Estimates, from a fitted model

Table. ML-estimated volume per atom [Å³ per atom].
SbF5 (antimony(V) fluoride), 15.06
hexagonal Al3 K1 S3 (P6_3/m, no. 176), 23.2
Na1.43Ba0.57CoO2Cu2S2 (I4/mmm), 15.49
Nb1 S5 Ta1, 21.4
Rb2MnSi2S6 (P21/c), 25.8
Cs4 Nb1 P2 Se9, 33.9
Au1 Cl2 H5 N2 O1 Si6, 16.98
Cl2 Fe2 Mn2 O1 Se2, 19.93
Ba2 Cl1 Nb7, 23.0
K3Ta0.6Nb2.4Si2O13, 14.00
N4 P2 Zn1, 10.31
I2 O17 Tb4 Te4 Zr2, 17.26
C1 Cl3 Ga1 La3, 25.2
SiNa2H6C4N2F6, 10.76
Ca1 Gd2 Ge2, 25.6
B12Br12Na2Nb8O17, 19.03
Bi1 Cs2 Na1 O12 W3, 16.42
Ca2 N6, 13.91
NdCrSeO6, 12.27
Ba4 Cr2 S13 Ti3, 22.2
NaMnSi4AgO11 (P-1), 12.93
Cu1 Ge3 Se6, 24.5
Mn1 W1, 13.62
Cr0.9Co0.1O2, 10.61
orthorhombic Bi1 Ga4 Na1 Se8 (Fddd, no. 70), 25.8
Cd1 Co1 F6 K1, 14.93
Cr2 N8 Na14 O1, 14.72
O13 S2 Ti2 Tm2, 12.28
Ba2 Fe2 H1 Mn1 O9, 13.16
Ca1 F2 Fe2 O7 P2, 12.17
H6 I3 Na1 O6 Ta4, 15.60
B12 Be4 Cs1 O28 Pd4, 9.87